ML estimates for real and hypothetical materials.

* SrY₂BSF₁₅ (space group Pm), temperature: 300 K: ML-r2SCAN lattice thermal conductivity 0.81 W/(m K)
* Li₂N₃S₃ (space group P1̄), temperature: 300 K: ML-r2SCAN lattice thermal conductivity 1.45 W/(m K)
* Ag2AlGaTe4 (space group P1), at 300 K: ML-r²SCAN+rVV10 lattice thermal conductivity 1.48 W/(m K)
* La2ScAlO6 (space group R-3), at 300 K: ML-r2SCAN lattice thermal conductivity 3.7 W/(m K)
* Zn8B5N10I (space group Imma), at 300 K: ML-r2SCAN lattice thermal conductivity 4.9 W/(m K)
* Ca₁₂BeTe₄Se₉ (space group R3̄m), temperature: 300 K: ML-r²SCAN+rVV10 lattice thermal conductivity 4.2 W/(m K)
* RbKMoO₄ (space group C2/m), temperature: 300 K: ML-r²SCAN+rVV10 lattice thermal conductivity 0.78 W/(m K)
* Ca15RuO16 (space group Im-3m), at 300 K: ML-r2SCAN lattice thermal conductivity 11.1 W/(m K)
* RbAgPuBr₆ (space group P3̄1c), temperature: 300 K: ML-r²SCAN+U+rVV10 lattice thermal conductivity 0.38 W/(m K)
* Fr2NaAl4Ga3F24 (space group R-3m), at 300 K: ML-r2SCAN lattice thermal conductivity 1.64 W/(m K)
* Ag₂NiO₂ (space group Cmc2₁), temperature: 300 K: ML-r²SCAN+U lattice thermal conductivity 2.49 W/(m K)
* NiTi2O2(AsO4)2 (space group P21/c), at 300 K: ML-r²SCAN+U lattice thermal conductivity 5.8 W/(m K)
* RaBe4H10 (space group P-1), at 300 K: ML-r2SCAN lattice thermal conductivity 3.02 W/(m K)
* KGdS₂ (space group R3̄m), temperature: 300 K: ML-r²SCAN+rVV10 lattice thermal conductivity 5.0 W/(m K)
* In₂SnO₅ (space group P1), temperature: 300 K: ML-r²SCAN+rVV10 lattice thermal conductivity 5.4 W/(m K)
* Na₂CeN₂ (space group P3̄m1), temperature: 300 K: ML-r2SCAN lattice thermal conductivity 6.8 W/(m K)